Estimated by a model fitted to DFT

Within ML-estimated r2SCAN+rVV10, the GaN(11-20) [P6$_{3}$mc]/Y$_{3}$TaO$_{7}$(010) [C222$_{1}$] interface is found to have a separation work of 1.37 J/m2.

Within ML-estimated r2SCAN+rVV10, I4/m Nb5Se4(110) on Immm Sr2PdO3(001) (remark: this method failed a lab check: work of separation) is found to have a separation work of 0.65 J/m2.

the LaPt$_{2}$(110) [Fd-3m]/CuGaSe$_{2}$(110) [I-42d] interface was studied in ML-estimated r2SCAN+rVV10 (remark: this method failed a lab check: work of separation), where its separation work equals 1.94 J/m2.

Within ML-estimated r2SCAN+rVV10, Im-3m V(100) on I4/mcm Ni2B(101) is found to have a separation work of 4.72 J/m2.

the RhSi(110) [P2$_{1}$3]/BP(100) [F-43m] interface was studied in ML-estimated r2SCAN+rVV10 (remark: this method failed a lab check: work of separation), where its separation work equals 2.7 J/m2.

Within ML-estimated r2SCAN+rVV10, the Pt$_{5}$Se$_{4}$(001) [P2$_{1}$/c]/Cu$_{2}$S(101) [P4$_{3}$2$_{1}$2] interface (remark: this method failed a lab check: work of separation) is found to have a separation work of 0.77 J/m2.

Within ML-estimated r2SCAN+rVV10, the V$_{3}$B$_{4}$(001) [Immm]/BaAg$_{2}$(011) [Imma] interface is found to have a separation work of 1.97 J/m2.

Within ML-estimated r2SCAN+rVV10, V(110) on TiSi2(001) (C54 structure) (remark: this method has passed no lab check, and failed one on pairs that react) is found to have an ideal work of separation (W$_{sep}$) of 4.94 J/m2.

the HfRu(110) [Pm-3m]/IrO$_{2}$(100) [P4$_{2}$/mnm] interface was studied in ML-estimated r2SCAN+rVV10, where its separation work equals 5.23 J/m2.

Within ML-estimated r2SCAN+rVV10, Pbam PbZrO3(100) on F-43m TiPtGe(110) is found to have a separation work of 1.45 J/m2.

the CdO(100) [Fm-3m]/LuTaO$_{4}$(11-1) [P2/c] interface was studied in ML-estimated r2SCAN+rVV10, where its separation work equals 1.28 J/m2.

Within ML-estimated r2SCAN+rVV10, the YSi$_{2}$(10-11) [P6/mmm]/CaSnO$_{3}$(01-12) [R-3] interface (remark: this method failed a lab check: work of separation) is found to have a separation work of 1.45 J/m2.

Within ML-estimated r2SCAN+rVV10, the Mn$_{3}$Ga(001) [I4/mmm]/Ni$_{2}$Si(001) [Pnma] interface is found to have a separation work of 3.92 J/m2.

the Ag(100) [Fm-3m]/CuAl$_{2}$(110) [I4/mcm] interface was studied in ML-estimated r2SCAN+rVV10, where its separation work equals 2.11 J/m2.

the Na(110) [Im-3m]/Pd(111) [Fm-3m] interface was studied in ML-estimated r2SCAN+rVV10, where its separation work equals 1.99 J/m2.

the Nb$_{5}$Si$_{3}$(101) [I4/mcm]/K$_{2}$SO$_{4}$(100) [Pnma] interface was studied in ML-estimated r2SCAN+rVV10 (remark: this method failed a lab check: work of separation), where its separation work equals 0.78 J/m2.

Within ML-estimated r2SCAN+rVV10, P63/mmc RhTe(10-10) on Fm-3m Rb2PtCl6(110) (remark: this method failed a lab check: work of separation) is found to have a separation work of 0.2 J/m2.

Ru(0001)/SrO-terminated cubic perovskite-type SrTiO$_{3}$(001) was studied in ML-estimated r2SCAN+rVV10 (remark: this method failed a lab check: a work of adhesion's change between two substrates), where its ideal work of separation (W$_{sep}$) equals 0.88 J/m2.

Li(110) on B-ended TaB2(0001) (aluminium diboride structure) was studied in ML-estimated r2SCAN+rVV10 (remark: this method has passed no lab check, and failed one on pairs that react), where its ideal work of separation (W$_{sep}$) equals 3.51 J/m2.

Within ML-estimated r2SCAN+rVV10, P21212 Pd7Se4(010) on Fm-3m Pb(100) is found to have a separation work of 1.75 J/m2.

Within ML-estimated r2SCAN+rVV10, P4/mmm MnPt(110) on P63/mmc Mg(0001) is found to have a separation work of 2.8 J/m2.

Within ML-estimated r2SCAN+rVV10, the Zr(10-11) [P6$_{3}$/mmc]/La(0001) [P6$_{3}$/mmc] interface is found to have a separation work of 2.38 J/m2.

the BaMoO$_{3}$(100) [Pm-3m]/NdSF(001) [P4/nmm] interface was studied in ML-estimated r2SCAN+rVV10 (remark: this method failed a lab check: work of separation), where its separation work equals 1.62 J/m2.

Within ML-estimated r2SCAN+rVV10, the CeO$_{2}$(111) [Fm-3m]/Na$_{2}$O(111) [Fm-3m] interface is found to have a separation work of 1 J/m2.

Li(110)/Ti-terminated 211 MAX-type Ti$_{2}$GaC(0001) was studied in ML-estimated r2SCAN+rVV10 (remark: this method has passed no lab check, and failed one on pairs that react), where its ideal work of separation (W$_{sep}$) equals 2.05 J/m2.

the Nb$_{3}$S$_{4}$(10-10) [P6$_{3}$/m]/Pt(111) [Fm-3m] interface was studied in ML-estimated r2SCAN+rVV10, where its separation work equals 2.42 J/m2.

Pm-3m ThTe(110) on I-42d CuInS2(110) was studied in ML-estimated r2SCAN+rVV10 (remark: this method failed a lab check: work of separation), where its separation work equals 1.76 J/m2.

the ScNi$_{2}$(111) [Fd-3m]/Ru$_{5}$Si$_{3}$(100) [Pbam] interface was studied in ML-estimated r2SCAN+rVV10, where its separation work equals 4.64 J/m2.

K(110) on Ti-ended Ti5Si3(0001) (Mn5Si3 structure) was studied in ML-estimated r2SCAN+rVV10 (remark: this method has passed no lab check, and failed one on pairs that react), where its ideal work of separation (W$_{sep}$) equals 0.83 J/m2.

Within ML-estimated r2SCAN+rVV10, the TmTl(110) [Pm-3m]/Rb$_{2}$S$_{3}$(010) [Cmc2$_{1}$] interface (remark: this method failed a lab check: work of separation) is found to have a separation work of 2.09 J/m2.

Within ML-estimated r2SCAN+rVV10, P42/mnm TaO2(110) on I4/m Ti5Te4(110) is found to have a separation work of 1.33 J/m2.

the HgPo(110) [Fm-3m]/GaSb(110) [F-43m] interface was studied in ML-estimated r2SCAN+rVV10 (remark: this method failed a lab check: work of separation), where its separation work equals 1.02 J/m2.